Approximate values from a learned model for possibly hypothetical materials (not first-principles results).

[ML-r2SCAN+rVV10] LiEu₂Hg in P4/mmm, no. 123: real permittivity ε′ at 633 nm = -5
[ML-r2SCAN+rVV10] Ba₄CoIrN₂ in P3m1, no. 156: net spin moment = 0.00 μB/atom
[ML-r2SCAN] Sc₂RuCu₃Ga₄ in P4̄m2, no. 115: interconnect figure of merit ρλ = 15 ×10⁻¹⁶ Ω m²
[ML-r2SCAN shifted to the HSE06 gap] Ba₃LuB₉O₁₈ in P6₃/m, no. 176: Abbe value = 71